The (110) facet of Ga₂MgSiN₄ (space group Pmn2₁) was studied in ML-r2SCAN+rVV10, where its specific surface energy equals 2.02 J m⁻².

Zn8B12O25 (space group Cm) was studied in ML-r2SCAN, where its static relative permittivity equals 7.4.

a Ta₃B₄ contact on SiGe (110) was studied in ML-r2SCAN with HSE06 band edges (remark: this method failed a lab check), where its Φ_Bn equals 0.65 eV.

Sc₅Ga₅Sn intermetallic (space group P6̄m2) was studied in ML-PBEsol + spin-orbit coupling, where its intrinsic resistivity at 300 K equals 63 μΩ·cm.